Estimated by a model fitted to DFT

hexagonal La2O3 (P-3m1), Mn substituting for La paired with the Ta_La substitutional defect at nearest-neighbour distance
functional: ML-HSE06
binding energy (positive if they attract) (Mn_La(-3) + Ta_La(0) → Mn_La–Ta_La(-3)): 0.61 eV